A fitted model's guesses for known or invented materials

| formula | space group | case | method | remark | result |
|---|---|---|---|---|---|
| orthorhombic bismuth chromite | - | - | ML-r2SCAN+U and HSE06 | - | ε(0) 71 |
| Y5ThZn2NiAg | C2/c | (10-1) surface | ML-DFT (r2SCAN) | - | γ$_{surf}$ 1.15 J m⁻² |
| Mg8TaZn2 | C2/m | - | ML-DFT (r2SCAN) | - | compression modulus 50.4 GPa |
| Mg$_2$Rh$_3$Sb$_3$ | Immm | (001) facet | ML-BEEF-vdW, on RPBE's structures | - | CO adsorption energy (BEEF-vdW) -0.82 eV |
| amorphous indium silicon aluminum oxide (In$_{0.42}$Si$_{0.31}$Al$_{0.27}$O$_{1.655}$) | - | - | ML-r2SCAN with HSE06's shift | a learned potential made the glass; this method failed a lab check | predicted Tauc gap 3.62 eV |
| ScGeS3 | P-31m | (0001) surface | ML-r2SCAN+rVV10 | - | VBM depth below vacuum 6.69 eV |
| CdSb2 | Pna21 | (110) surface | ML-DFT (r2SCAN) | - | VBM depth below vacuum 4.69 eV |
| orthorhombic AgCuS(010) with a monoclinic Nb$_2$Se$_3$(10-1) overlayer | - | - | ML-r2SCAN+rVV10 | this method failed a lab check | interfacial work of separation 0.42 J m⁻² |
| interface of Sr$_{0.5}$Ca$_{0.5}$Hf$_{0.25}$Sn$_{0.75}$O$_3$ with SrZr$_{0.5}$Hf$_{0.5}$O$_3$ on KTaO$_3$(001) | - | - | an ML model of a dielectric-dependent hybrid + spin-orbit coupling | this method failed a lab check | ΔE$_c$ (SrZr$_{0.5}$Hf$_{0.5}$O$_3$ relative to Sr$_{0.5}$Ca$_{0.5}$Hf$_{0.25}$Sn$_{0.75}$O$_3$) 0.86 eV |
| C$_8$H$_{12}$Se$_4$ | P-1 | neutral C vacancy, carbon-rich environment | ML-r2SCAN+rVV10 | - | energy of formation 0.20 eV |
| amorphous LaON (49.6 at.% La, 2.5 at.% O and 47.9 at.% N) | - | - | ML-r2SCAN+rVV10 | a learned potential made the glass | energy of formation ΔE$_f$ -1.67 eV atom⁻¹ |
| Mn4Fe3S7 | P63 | - | ML-r2SCAN+D4 | - | G-modulus 18.1 GPa |
| cubic YPd$_3$(100)/rhombohedral CuAlO$_2$(01-12) Schottky contact | - | - | ML-r2SCAN+rVV10 with HSE06 band edges | this method failed a lab check | n-SBH 1.52 eV |
| Li4CaGa2 | P42/mnm | (201) surface | ML-DFT (r2SCAN) | - | electron work function 3.06 eV |
| Er$_6$Co$_2$Ga | Immm | - | ML-hybrid DFT (HSE06) | 4f levels left out | predicted energy gap 0.00 eV |
| Mg$_5$InSn$_6$ | P3m1 | - | ML-DFT (r2SCAN) | - | compression modulus 46.7 GPa |